Properties predicted by machine learning for materials that may not exist.

[ML-DFT-r2SCAN] In13Bi2 [P-1, #2]: plasma frequency ω_p = 5.77 eV
[ML-DFT-r2SCAN] Sc2Au3Si [R-3m, #166]: plasma frequency ω_p = 4.31 eV
[ML-DFT-r2SCAN] CaSbPd3Rh2 [Cmmm, #65]: plasma frequency ω_p = 3.82 eV
[ML-DFT-r2SCAN] Ba2Sr3Ca4AgAu2 [Cmce]: plasma frequency ω_p = 2.02 eV
[ML-DFT-r2SCAN] MgZr2Mn [P4/mmm, #123]: plasma frequency ω_p = 3.34 eV
[ML-r2SCAN+rVV10] TlV2O4 [P2/m, #10]: plasma frequency ω_p = 1.77 eV
[ML-DFT-r2SCAN] YMn2C2 [P-3m1]: plasma frequency ω_p = 3.20 eV
[ML-DFT-r2SCAN] MgAgZn4 [Pmma, #51]: plasma frequency ω_p = 6.88 eV